Estimated by a model fitted to DFT

Calculations on tetragonal V3B2 (110) covered by fcc Cu (110) with ML-r2SCAN+rVV10 yield a separation work of 4.4 J m-2.
With ML-r2SCAN+rVV10, we obtain for Pm-3m HoTl(110) on P-3m1 HfSe2(0001) (remark: this method failed a lab check: work of separation) a separation work of 1.1 J m-2.
Calculations on bcc W (111) covered by fcc Al (100) with ML-r2SCAN+rVV10 yield a separation work of 4.4 J m-2.
Calculations on La(001) on NaTaO3(120) (orthorhombic perovskite structure) with ML-r2SCAN+rVV10 (remark: this method failed a lab check: a work of adhesion's change between two substrates) yield an ideal work of separation (W_sep) of 1.5 J m-2.